Surrogate-model predictions

When a ZrIr3(100)/Xe(100) stack is calculated with ML-predicted r2SCAN+rVV10 (remark: this method failed a lab check: work of separation), the W_sep is 0.29 J/m².
We ran ML-predicted r2SCAN+rVV10 on a MgGeP2(001)/SrS2(112) stack and found that its W_sep is 0.93 J/m².
When a Nb3B4(101)/Zr2Si(101) stack is calculated with ML-predicted r2SCAN+rVV10, the W_sep is 3.66 J/m².
When a Zr5Al3C(10-10)/LaMg(110) stack is calculated with ML-predicted r2SCAN+rVV10, the W_sep is 2.32 J/m².
We ran ML-predicted r2SCAN+rVV10 on Pm-3m NbO(100) on R-3c Fe2O3(0001) (remark: this method failed a lab check: work of separation) and found that its W_sep is 2.63 J/m².
When Be(0001) on a Nb2C(01−11) substrate is calculated with ML-predicted r2SCAN+rVV10 (remark: this method has passed no lab check, and failed one on pairs that react), the W_sep is 3.62 J/m².
When a HfSiS(001)/monoclinic Al2O3(100) stack is calculated with ML-predicted r2SCAN+rVV10 (remark: this method failed a lab check: work of separation), the W_sep is 0.37 J/m².
We ran ML-predicted r2SCAN+rVV10 on NiAl(110) on YVO4(110) (zircon structure) (remark: this method failed a lab check: a work of adhesion's change between two substrates) and found that its W_sep is 0.8 J/m².
When Os(0001) on LaPO4(001) (monazite structure) is calculated with ML-predicted r2SCAN+rVV10 (remark: this method failed a lab check: a work of adhesion's change between two substrates), the W_sep is 1.01 J/m².
We ran ML-predicted r2SCAN+rVV10 on a Ni(111)/Nb2O5(100) stack (remark: this method failed a lab check: work of separation) and found that its W_sep is 1.31 J/m².
We ran ML-predicted r2SCAN+rVV10 on P4/mbm Nb3B2(110) on Fm-3m KCl(100) (remark: this method failed a lab check: work of separation) and found that its W_sep is 0.64 J/m².
When an Er(0001)/SrPd5(11-21) stack is calculated with ML-predicted r2SCAN+rVV10, the W_sep is 3.9 J/m².
When C2/m Sr2Ru3O10(100) on P4/mmm PdHg(110) is calculated with ML-predicted r2SCAN+rVV10, the W_sep is 0.73 J/m².
We ran ML-predicted r2SCAN+rVV10 on a ThTe(110)/NbGa3(101) stack and found that its W_sep is 2.07 J/m².
We ran ML-predicted r2SCAN+rVV10 on Ta(110) on a KBr(001) substrate (remark: this method failed a lab check: a work of adhesion's change between two substrates) and found that its W_sep is 0.48 J/m².
We ran ML-predicted r2SCAN+rVV10 on a Te2O5(10-1)/Ge4As2Te7(0001) stack and found that its W_sep is 0.31 J/m².
When a Ni3S2(10-11)/AuSn(10-10) stack is calculated with ML-predicted r2SCAN+rVV10, the W_sep is 1.05 J/m².
When P-3m1 HfTe2(0001) on P-3m1 La2O3(0001) is calculated with ML-predicted r2SCAN+rVV10 (remark: this method failed a lab check: work of separation), the W_sep is 0.47 J/m².
When a Zr5Te4(110)/TiSi(110) stack is calculated with ML-predicted r2SCAN+rVV10, the W_sep is 1.34 J/m².
We ran ML-predicted r2SCAN+rVV10 on a monoclinic MoO2(10-1)/Ni3Si(111) stack and found that its W_sep is 1.73 J/m².
When I4/mmm NbPd3(001) on Fm-3m Li2O(111) is calculated with ML-predicted r2SCAN+rVV10 (remark: this method failed a lab check: work of separation), the W_sep is 1.37 J/m².
We ran ML-predicted r2SCAN+rVV10 on Fm-3m Pt(100) on Cmmm BiTi8O7(010) and found that its W_sep is 3.83 J/m².
We ran ML-predicted r2SCAN+rVV10 on Zr(0001) on SiO2(111) (α-cristobalite structure) (remark: this method failed a lab check: a work of adhesion's change between two substrates) and found that its W_sep is 2.22 J/m².
When I4/mmm Ba4As2O(001) on Pnna GeAsSe(001) is calculated with ML-predicted r2SCAN+rVV10, the W_sep is 0.56 J/m².